{"formula": "cubic Sr4CeY3Pt2", "sg": "I-43m, #217", "xc": "ML-DFT-r2SCAN", "vm [km/s]": 1.9}
{"formula": "MoPtPd6", "sg": "P4/mmm", "xc": "ML-DFT-r2SCAN", "vm [km/s]": 2.8}
{"formula": "trigonal Ba2Ru4As3", "sg": "P-3m1, #164", "xc": "ML-DFT-r2SCAN", "vm [km/s]": 2.5}
{"formula": "trigonal NiRu3Pd6", "sg": "P3m1, #156", "xc": "ML-DFT-r2SCAN", "vm [km/s]": 3.0}